Calculated results with some random noise added

At the approximate HSE06 level, substitutional B on the Si sublattice next to a vacant C site in 4H-SiC (P63mc) shows a binding energy with the Fermi level at the valence band's top of 1.67 eV. At the approximate HSE06 level, F substituting for O and interstitial H side by side in orthorhombic Si2N2O (remark: the host may rearrange around F_O–H_i(0)) shows a thermodynamic 0/-2 level above the valence band of 5.19 eV. According to approximate HSE06, a complex of Hf at a Zr site and Y substituting for Zr in monoclinic ZrO2 (remark: the host may rearrange around Y_Zr(+1)) has a binding energy (positive if they attract) (Hf_Zr(0) + Y_Zr(+1) → Hf_Zr–Y_Zr(+1)) of 0.24 eV. According to approximate HSE06, C at an O site paired with a F atom at an interstitial site in monoclinic HfO2 (remark: the host may rearrange around C_O–F_i(-1); C_O–F_i can rearrange into a lower defect; F_i can rearrange into a lower defect) has a binding energy (positive if they attract) (C_O(0) + F_i(-1) → C_O–F_i(-1)) of 1.5 eV. According to approximate HSE06, C on S's site next to a vacancy of S in bulk 2H-MoS2 has a transition level for -1/-2 relative to the VBM of 1 eV. According to approximate HSE06, the F_O-V_O pair in theta-Al2O3 (C2/m) has a 0/-1 level, VBM-referenced of 6.23 eV. At the approximate HSE06 level, the Si vacancy immediately neighbouring the Bi_Si substitutional defect in silicon shows an energy of the 0/-1 transition above the valence band top of 0.45 eV. At the approximate HSE06 level, substitutional Y on the Hf site and Ga on the Hf sublattice on neighbouring sites in HfZrO4 (Pc) (an ordered alloy) shows a binding energy of the -2 complex of -0.08 eV. At the approximate HSE06 level, a single Li interstitial in the first coordination shell of the Li-on-Ga substitution in monoclinic Ga2O3 shows a reaction energy gain for Li_Ga(-1) + Li_i(+1) → Li_Ga–Li_i(0) of 1.03 eV. At the approximate HSE06 level, the Be-on-C substitution as a nearest neighbour of P on the C sublattice in diamond shows a neutral binding energy of 5.76 eV. At the approximate HSE06 level, Cd substituting for Ga next to a missing Ga atom in wurtzite GaN (remark: Cd_Ga–v_Ga(+1) can rearrange into a lower defect; the host may rearrange around Cd_Ga–v_Ga(+1); Cd_Ga–v_Ga can rearrange into a lower defect) shows a binding energy of the +1 complex of 1.9 eV. At the approximate r2SCAN level, mobile interstitial Au [+1] in Sc2O3 (Ia-3) (bixbyite) shows a long-range migration barrier (in all three dimensions) of 1.27 eV. According to approximate r2SCAN, interstitial Au atoms in charge state +3 in TiO2 (P42/mnm) (rutile) (remark: The test that the top is a first-order saddle didn't settle) has a migration energy (along [0 0 1]) of 0.62 eV. At the approximate HSE06 level, F at an O site next to substitutional Zr on the Y sublattice in bixbyite Y2O3 shows a 0/-1 charge-state transition energy above the VBM of 5.41 eV. According to approximate HSE06, Ru on interstitial sites [0] in Ge (diamond-cubic, unpaired electrons: 2) has a migration barrier (in all three dimensions) of 0.41 eV. At the approximate HSE06 level, the 1NN complex of Al at a site normally held by Si with the H_i defect in α-quartz SiO2 (remark: Al_Si–H_i(-2) is lower with its parts further apart) shows a transition level above valence band (0/-2) of 6.7 eV. According to approximate HSE06, Ca on La's site next to Sr on La's site in rhombohedral LaAlO3 has a binding energy (positive if they attract) (Ca_La(+1) + Sr_La(0) → Ca_La–Sr_La(+1)) of 0.19 eV. At the approximate HSE06 level, the nearest-neighbour configuration of the V_B defect and C at a site normally held by B in hexagonal BN (remark: v_B can rearrange into a lower defect) shows a binding energy of the complex formed via C_B(0) + v_B(-1) → C_B–v_B(-1) of 2.96 eV. According to approximate HSE06, a vacancy of S next to a vacancy of S in zinc-blende ZnS (F-43m) has an association energy for v_S(+2) + v_S(+2) → v_S–v_S(+4) of -1.93 eV.